Properties predicted by machine learning for known or invented materials (not first-principles results).

compound & space group & case & theory & result \\
\hline
MgSbO₄ & I4₁md, tetragonal & - & ML-r2SCAN+U & elastic constant (C13) 117 GPa \\
CaYNi2 & Amm2 & - & ML-r²SCAN & mean interband ε2 from 800 to 2500 nm 30.8 \\
AgBa₃GeTe₄I₃ & P6₃, hexagonal & antimony-on-tellurium substitution & ML-r2SCAN, against HSE06's band edges & defect's deepest level, from the nearer band edge 0.77 eV \\
Zr₂AlSi & P6₃mc, hexagonal & - & ML-r²SCAN & elastic constant (C33) 196 GPa \\